Compound; Symmetry; Functional; ω_p [eV]
Y2Co3Al; R-3m, No. 166; ML-r2SCAN meta-GGA; 3.08
Nb3Mn3C; I4_1md, No. 109; ML-r2SCAN meta-GGA; 1.46
YPd5S; P4/mmm, No. 123; ML-r2SCAN meta-GGA; 3.04
Ba11Sr2Zn9Pd2; Cmmm, No. 65; ML-r2SCAN meta-GGA; 2.52